Estimates only: a machine-learned model predicted what each named method would give, and no value below is a calculation or measurement. Some random noise has been added.

In the estimated r2SCAN+rVV10 description of the Ni(001)/baddeleyite-type ZrO2(-111) interface after the addition of C at a dose of 4.5e14 cm^-2 (remark: this method failed a lab check: a work of adhesion's change between two substrates), the impurity-modified work of separation is 1.0 J/m2.
The table lists the estimated r2SCAN relaxed adhesion energy (work per area to split the interface, minimized over which surface keeps the impurity) for a layer of TiN(001) on a substrate of Al-ended Ti2AlC(0001) (211 MAX structure) with an amount of C equivalent to 0.41 ML sandwiched between them (remark: not checked against measurements) as 0.27 J/m².
The table lists the estimated r2SCAN work of separation after relaxation for Ag(001) on BeAl2O4(100) (olivine structure) with Mg at an areal density of 4.1 nm^-2 where the two meet (remark: not checked against measurements) as 2.1 J/m2.
The estimated r2SCAN+rVV10 data give the work of separation (relaxed separated slabs minus the joined interface, per unit area, with the impurity on its preferred side) for the Ir(111)/ZrO2(001) (baddeleyite structure) junction incorporating an amount of Si equivalent to 0.62 ML (remark: this method failed a lab check: a work of adhesion's change between two substrates) as about 2.09 J/m2.
With the estimated r2SCAN+rVV10 functional, the work of separation (relaxed, with the impurity staying on whichever surface gives the lower energy) for the Ag(001)/TiN(110) (rock salt structure) interface after the addition of an amount of N equivalent to 0.89 ML (remark: this method has passed no lab check, and failed one on pairs that react) works out to about 1.8 J/m².
What does estimated r2SCAN+rVV10 give for the impurity-modified work of separation of the Ag(111)/SnO2(100) (rutile structure) stack with O at 11.9 atoms per nm² between the layers (remark: this method failed a lab check: a work of adhesion's change between two substrates)? about 0.5 J/m².
As for Tl(0001) on Fe2P-type Pd2Si(0001) with 8.3e14 atoms/cm² of B where the two meet (remark: this method has passed no lab check, and failed one on pairs that react), the relaxed work of adhesion with estimated r2SCAN+rVV10 comes out at 1.5 J/m2.
For reference, the estimated r2SCAN+rVV10 interfacial work of separation (both surfaces relaxed, impurity retained by the one that binds it more strongly) for an interface holding 1/2 ML of S between Al(111) and calcium hexaboride-type LaB6(111) (remark: this method has passed no lab check, and failed one on pairs that react) is 0.41 J/m2.
As for an interface holding 11.4 atoms of Cl per square nanometre between Cu(001) and B-ended aluminium diboride-type TaB2(0001) (remark: not checked against measurements), the work of separation (relaxed separated slabs minus the joined interface, per unit area, with the impurity on its preferred side) with estimated r2SCAN comes out at 0.6 J/m2.
With estimated r2SCAN+rVV10, the relaxed film-substrate work of separation for Au(001) in contact with rutile-type IrO2(110) across an interface containing C at a coverage of 0.33 ML (remark: this method has passed no lab check, and failed one on pairs that react) is 1.47 J/m².
In the estimated r2SCAN description of CuAu(101) in contact with ZrO2(001) (tetragonal zirconia structure) across an interface containing 11.6 atoms/nm² of B (remark: not checked against measurements), the relaxed work of separation is 1.20 J/m².
